Values estimated by a neural network for possibly hypothetical materials (not simulated directly).

ML-DFT (r2SCAN) run on TaRu/diamond(001) finished: interfacial energy γ = 3.47 J/m^2
ML-DFT (r2SCAN) run on TiSb/GaP(110) finished: interfacial energy γ = 0.57 J/m^2
ML-DFT (r2SCAN) run on Pt3In on Ge(110) finished: interfacial energy γ = -0.24 J/m^2
ML-DFT (r2SCAN) run on Mg2La/4H-SiC(000-1) finished: interfacial energy γ = 1.12 J/m^2
ML-DFT (r2SCAN) run on Sc5Si3/ZnO(10-10) finished: interfacial energy γ = -3.68 J/m^2
ML-DFT (r2SCAN) run on LaNi3/InAlAs2(110) finished: interfacial energy γ = -0.86 J/m^2
ML-DFT (r2SCAN) run on Ag3In on AlP(001) finished: interfacial energy γ = 0.89 J/m^2
ML-DFT (r2SCAN) run on VNi2Ga on ZnSe(001) finished: interfacial energy γ = 0.78 J/m^2
ML-DFT (r2SCAN) run on Ti2AlC/3C-SiC(110) finished: interfacial energy γ = 0.49 J/m^2
ML-DFT (r2SCAN) run on V3Si on 4H-SiC(0001) finished: interfacial energy γ = 2.05 J/m^2
ML-DFT (r2SCAN) run on Cr/Si(001) finished: interfacial energy γ = 1.05 J/m^2
ML-DFT (r2SCAN) run on Sc2Pt/BeTe(001) finished: interfacial energy γ = -0.07 J/m^2
ML-DFT (r2SCAN) run on Mo8P5/diamond(001) finished: interfacial energy γ = 4.23 J/m^2
ML-DFT (r2SCAN) run on Au2Bi on InAlP2(110) finished: interfacial energy γ = 0.47 J/m^2
ML-DFT (r2SCAN) run on PdCu3 on AlGaSb2(001) finished: interfacial energy γ = 0.28 J/m^2
ML-DFT (r2SCAN) run on ZrGa/ZnSe(001) finished: interfacial energy γ = -0.33 J/m^2
ML-DFT (r2SCAN) run on Zr5Si3/AlN(10-10) finished: interfacial energy γ = 2.06 J/m^2
ML-DFT (r2SCAN) run on PdSb2/BeTe(110) finished: interfacial energy γ = 0.97 J/m^2
ML-DFT (r2SCAN) run on CoSi2 on AlGaAs2(001) finished: interfacial energy γ = 1.61 J/m^2
ML-DFT (r2SCAN) run on Sc5Si3/InAlP2(001) finished: interfacial energy γ = -0.62 J/m^2
ML-DFT (r2SCAN) run on Ni on CdSe(10-10) finished: interfacial energy γ = 1.27 J/m^2
ML-DFT (r2SCAN) run on Nb5Te4/AlP(001) finished: interfacial energy γ = 0.84 J/m^2
ML-DFT (r2SCAN) run on ReO3 on Ge(001) finished: interfacial energy γ = -0.41 J/m^2
ML-DFT (r2SCAN) run on La5Si3/InAlAs2(110) finished: interfacial energy γ = -1.22 J/m^2
ML-DFT (r2SCAN) run on TiPt8/Si(001), with Be segregated at the interface finished: interfacial energy γ = -1.35 J/m^2
ML-DFT (r2SCAN) run on Er5Si3/c-BN(001) finished: interfacial energy γ = 2.81 J/m^2
ML-DFT (r2SCAN) run on Pt3Zn on H-terminated diamond(111) finished: interfacial energy γ = 0.43 J/m^2
ML-DFT (r2SCAN) run on PtSn2/AlGaSb2(001) finished: interfacial energy γ = 0.47 J/m^2
ML-DFT (r2SCAN) run on Na on c-BN(110) finished: interfacial energy γ = 3.06 J/m^2
ML-DFT (r2SCAN) run on TaSn2/CdS(0001) finished: interfacial energy γ = 0.45 J/m^2
ML-DFT (r2SCAN) run on CoZn13/GaP(001) finished: interfacial energy γ = 0.80 J/m^2
ML-DFT (r2SCAN) run on CrB2/ZnTe(001) finished: interfacial energy γ = 1.86 J/m^2